Properties predicted by machine learning for possibly hypothetical materials (not first-principles results).

We ran ML-HSE06 + spin-orbit coupling on In0.125Ga0.875As/In0.25Al0.75As0.5P0.5 on In0.6875Ga0.3125P(001) (remark: this method failed a lab check) and found that its valence band discontinuity ΔE$_{v}$ (positive if higher in the first layer) is 0.59 eV.

We ran ML-r²SCAN on a neutral N vacancy (V$_{N}$) in N$_{2}$Na$_{2}$Ti (P$\bar{3}$m1) (N-rich growth conditions) and found that its E$_{f}$ is 2.16 eV.

When I-42m Zr3GeO8(001) on I4mm BaSrTi2O6(100) [perovskite (110)] is calculated with ML-r2SCAN+rVV10 with HSE06 band edges, the valence band discontinuity ΔE$_{v}$ (positive if higher in the film) is -0.59 eV.

When Fm-3m TbAs(100) on P63/mmc BaNiO3(11-20) is calculated with ML-r2SCAN+rVV10 with HSE06 band edges (remark: this method failed a lab check; 4f levels left out), the electron Schottky barrier is 0.39 eV.

We ran ML-r2SCAN+rVV10 on amorphous Si63B28Zn9 oxide (remark: a learned potential made the glass) and found that its density is 2.29 g/cm3.

When tetragonal TeO$_{2}$ (101)/rock-salt KH (110) is calculated with ML-r2SCAN+rVV10 (remark: this method failed a lab check), the work of separation W$_{sep}$ is 1.03 J/m2.

When CaSe$_{2}$Tl$_{2}$ (Ibam) is calculated with ML-HSE06+D3, the estimated band gap E$_{g}$ is 1.64 eV.

When ScIrRuSi2 (I-4m2) is calculated with ML-r²SCAN, the plasma frequency ω$_{p}$ is 4.97 eV.

We ran ML-r2SCAN with HSE06 band edges on interstitial O in SrY2Ge3O10 (P-1) (in the growth that favours it most) (remark: further charges may be stable) and found that its formation energy ΔE$_{f}$ with the Fermi level at the center of the bandgap is 2.27 eV.

We ran ML-r²SCAN on CsIO$_{6}$Pt (P312) (remark: without LO-TO splitting) and found that its ω$_{max}$(Γ) is 682 cm-1.

We ran ML-r2SCAN+rVV10 on Bi$_{3}$CuTi$_{5}$(0001) surface (P6$_{3}$/mcm) and found that its workfunction is 3.57 eV.

We ran ML-r²SCAN on CY$_{3}$(100) surface (Pnma) and found that its workfunction is 3.02 eV.